# Predictions of a model fitted to DFT

Formula & Space group & Method & Remark & Result \\
\hline
Ca2Ga2GeP2N8 & Pmn2_1 & ML-r2SCAN+rVV10 & - & shear modulus G 79 GPa \\
Tc2Nb4Ga3N3 & C2/c & ML-r²SCAN & - & plasma frequency ω_p 3.10 eV \\
Ga2InAsTe3(110) slab & Cm & ML-r²SCAN & - & γ_surf 0.39 J/m^2 \\
Bi(0001) on BaO-ended BaZrO3(001) (cubic perovskite structure) & - & ML-r2SCAN+rVV10 with HSE06 band edges & - & Schottky barrier height for electrons 2.84 eV \\
AlxGa1−xSb (x = 0.5625)–ZnTe heterointerface, strained to InAs0.4375Sb0.5625 (001) & - & ML-HSE06 + spin-orbit coupling & this method failed a lab check & ΔE_v (Al0.5625Ga0.4375Sb relative to ZnTe) 0.44 eV \\
Sc3PdO & Cmcm & ML-r²SCAN & - & E_form -1.65 eV atom⁻¹ \\
Mg2Ti3O8 & C2/m & ML-HSE & - & clamped-ion dielectric permittivity ε(∞) 4.22 \\
crystalline Fe3VC4 on amorphous HfO2 with 4.5 O/nm² between them & - & ML-r²SCAN & a learned potential made the glass & W_sep (unrelaxed) 2.97 J/m^2 \\